compound  functional  mass density (ρ) [g cm⁻³]
non-crystalline Ge15Si16Te50Se19 (at.%)  an ML model of a learned potential  4.5
non-crystalline La2O3–TiO2–Y2O3 (41.5 mol% La2O3, 46.2 mol% TiO2, 12.3 mol% Y2O3)  an ML model of a learned potential  5.4
amorphous As61Ge12Se27  an ML model of a learned potential  4.5
non-crystalline SiO2–Al2O3 (98.5 mol% SiO2, 1.5 mol% Al2O3)  an ML model of a learned potential  2.2
non-crystalline Si17As7Sb23Te53 (at.%)  an ML model of a learned potential  5.1
non-crystalline Si0.66Al0.34O0.95N0.58  an ML model of a learned potential  2.7
non-crystalline Al9Ge56Te13Se22 (at.%)  an ML model of a learned potential  4.7
amorphous Ga16Te84  an ML model of a learned potential  5.6
amorphous Se93Al7 oxynitride with 26% N  an ML model of a learned potential  3.8
non-crystalline Si0.75Y0.18Ta0.07O1.61N0.22  an ML model of a learned potential  3.3
amorphous Si28As18Te54  an ML model of a learned potential  4.4
non-crystalline As14Se77S9 (at.%)  an ML model of a learned potential  4.0